pretty sure the ML-estimated elastic constant C44 of ScFeSe3 is 13.2 gigapascals